Estimates, from a fitted model

Columns: ML-estimated shear modulus [gigapascals]; ML-estimated Debye temperature θ_D [K]
Cu2AlFe [Fm-3m, no. 225] = 53 370
Ca3K2Se4 = 16.8 240
Mn6LaGe6 = 83 450
NdMnAs = 43.8 280
TaCr2SbO8 = 115 570
Y2Se3 = 25.8 250
SiMo2 = 126 540
Ga0.26Si0.74 = 52 450